ML estimates (not first-principles results).

Calculations on orthorhombic Y<sub>8</sub>AlSi<sub>4</sub>Ir<sub>3</sub>RuRh<sub>2</sub> [#25] with ML-r2SCAN yield an elastic modulus of 117 GPa.